Neural-network predictions for materials that may not exist:

Ta5Nb4Au2 (P-1); ML-r2SCAN; plasma frequency 3.47 eV
TmPt2Sn (P2_1/m); ML-r2SCAN; plasma frequency 4.32 eV
ScNiMo (P-6m2); ML-r2SCAN; plasma frequency 4.49 eV
Al2Ni8GeB26 (P4/mbm); ML-r2SCAN; plasma frequency 2.63 eV
Y8P3NS4 (R-3m); ML-r2SCAN; plasma frequency 4.16 eV
Mg4Nb2Ir (R-3m); ML-r2SCAN; plasma frequency 3.84 eV
Ti7Mn9Al43Ga (Cccm); ML-r2SCAN; plasma frequency 1.88 eV
Y4PtGe3 (Pmm2); ML-r2SCAN; plasma frequency 2.92 eV
MgPd4Ag3 (I4/mmm); ML-r2SCAN; plasma frequency 5.52 eV
Ti8PtCu3 (P4/mmm); ML-r2SCAN; plasma frequency 3.31 eV
Ce4Y2Sn2GeAs3 (P4/mmm); ML-r2SCAN; plasma frequency 2.07 eV
MoTi2N (Cmmm); an ML model of the bands' velocities (r²SCAN, with PBEsol's spin-orbit correction); Drude plasma frequency calculated with r2SCAN 4.21 eV
La2Al3Co13Ni6 (P4mm); ML-r2SCAN; plasma frequency 2.94 eV
Cr3Mn4Ge4 (P-4m2); ML-r2SCAN; plasma frequency 2.59 eV
Pd7Zn12 (Pbam); ML-r2SCAN; plasma frequency 5.61 eV
CaY3Al2 (Pmma); ML-r2SCAN; plasma frequency 1.87 eV
HfIr2Al3 (C2/m); ML-r2SCAN; plasma frequency 3.41 eV
Sc8SnAs3Te4 (R-3m); ML-r²SCAN+rVV10; plasma frequency 3.38 eV
Pt2Zn8Al (C2/m); ML-r2SCAN; plasma frequency 6.04 eV
PtGe2S2 (R-3); ML-r²SCAN+rVV10; plasma frequency 1.24 eV
CaCuSb (P6_3/mmc); ML-r2SCAN; plasma frequency 0.62 eV
TaPt3 (I4/mmm); ML-r2SCAN; plasma frequency 4.34 eV
Au3Ca2YbBi3 (P4/mmm); ML-r²SCAN+rVV10; plasma frequency 3.24 eV
Sr2PdGa10 (I4/mmm); ML-r2SCAN; plasma frequency 4.74 eV
Hf6PdSb2 (P-62m); ML-r2SCAN; plasma frequency 3.45 eV
Sr2Rh4IrSb3 (P-4m2); ML-r2SCAN; plasma frequency 2.85 eV
Zr2CFe (R3m); ML-r2SCAN; plasma frequency 2.15 eV
TiV2Si (R-3m); ML-r2SCAN; plasma frequency 3.22 eV
CaNiGa2 (Cmcm); ML-r2SCAN; plasma frequency 4.93 eV
Y6Ga2AsS3 (C2/m); ML-r2SCAN; plasma frequency 2.63 eV
Ni6GaMn5 (Cmmm); ML-r2SCAN; plasma frequency 4.61 eV
Cr2MnGaN (Pmm2); ML-r2SCAN; plasma frequency 2.60 eV